Estimated by a model fitted to DFT

We ran estimated r²SCAN+rVV10 on Cs2PtCl6 (110) [Fm-3m]/CdBr2 (0001) [P63mc] and found that its work of separation is 0.14 J/m².

When cubic Ir(110) deposited on trigonal GeO$_{2}$(10$\bar{1}$0) is calculated with estimated r²SCAN+rVV10 (remark: this method failed a lab check: work of separation), the work of separation is 3.06 J/m².

We ran estimated r²SCAN+rVV10 on an Al(111) coating on NaF(001) (remark: this method failed a lab check: a work of adhesion's change between two substrates) and found that its work of separation is 0.32 J/m².

We ran estimated r²SCAN+rVV10 on F-43m BeTe(110) on I-42d CuGaSe2(103) and found that its work of separation is 0.41 J/m².

We ran estimated r²SCAN+rVV10 on Pm-3m AuZn(100) on I4/m Nb5Se4(100) and found that its work of separation is 0.89 J/m².

We ran estimated r²SCAN+rVV10 on cubic ScRh$_{3}$(100) deposited on hexagonal AlB$_{2}$(10$\bar{1}$1) and found that its work of separation is 4.89 J/m².

We ran estimated r²SCAN+rVV10 on Pbcn FeAl3Si2(110) on I41/amd Sn(110) and found that its work of separation is 1.68 J/m².

We ran estimated r²SCAN+rVV10 on Pm-3m ScRh3(100) on Fm-3m Pt(111) and found that its work of separation is 4.68 J/m².

We ran estimated r²SCAN+rVV10 on Re(0001) on CoSi2(111) (fluorite structure) (remark: this method has passed no lab check, and failed one on pairs that react) and found that its work of separation is 4.42 J/m².

We ran estimated r²SCAN+rVV10 on R-3c Ga2O3(01-12) on I-43d Sc4C3(100) and found that its work of separation is 2.81 J/m².

When cubic TiN(100) deposited on orthorhombic Hf$_{3}$AlN(001) is calculated with estimated r²SCAN+rVV10, the work of separation is 1.93 J/m².

When cubic HoTl(111) deposited on cubic HoHg(110) is calculated with estimated r²SCAN+rVV10, the work of separation is 1.95 J/m².

When tetragonal PdHg(110) deposited on cubic K$_{3}$OI(110) is calculated with estimated r²SCAN+rVV10 (remark: this method failed a lab check: work of separation), the work of separation is 0.38 J/m².

We ran estimated r²SCAN+rVV10 on P63mc CdS(10-10) on I4/mmm Bi2O2Se(112) and found that its work of separation is 0.6 J/m².

We ran estimated r²SCAN+rVV10 on cubic Mo(110) deposited on orthorhombic KAuO$_{2}$(011) (remark: this method failed a lab check: work of separation) and found that its work of separation is 3.73 J/m².

When tetragonal Ba$_{4}$Sb$_{2}$O(001) deposited on orthorhombic MgGeN$_{2}$(010) is calculated with estimated r²SCAN+rVV10, the work of separation is 0.91 J/m².

We ran estimated r²SCAN+rVV10 on Pm-3m TlBr(110) on I4mm Pb2ZrTiO6(110) [perovskite (100)] and found that its work of separation is 0.67 J/m².

When an Au(111) coating on HfSi$_{2}$(101) is calculated with estimated r²SCAN+rVV10 (remark: this method has passed no lab check, and failed one on pairs that react), the work of separation is 2.5 J/m².

We ran estimated r²SCAN+rVV10 on cubic Pd$_{13}$Te$_{3}$(111) deposited on hexagonal Be(0001) and found that its work of separation is 3.43 J/m².

When P6/mmm LaGa2(0001) on C2/c CaAl4O7(110) is calculated with estimated r²SCAN+rVV10 (remark: this method failed a lab check: work of separation), the work of separation is 1.91 J/m².

When Cmcm CaPtO3(110) on F-43m BN(110) is calculated with estimated r²SCAN+rVV10, the work of separation is 2.23 J/m².

When cubic Al(100) deposited on tetragonal MoSi$_{2}$(001) is calculated with estimated r²SCAN+rVV10, the work of separation is 2.38 J/m².

When cubic LaH$_{2}$(111) deposited on monoclinic LaNbO$_{4}$(22$\bar{1}$) is calculated with estimated r²SCAN+rVV10 (remark: this method failed a lab check: work of separation), the work of separation is 1.54 J/m².

We ran estimated r²SCAN+rVV10 on cubic Cu(100) deposited on cubic LuIr$_{2}$(111) and found that its work of separation is 3.63 J/m².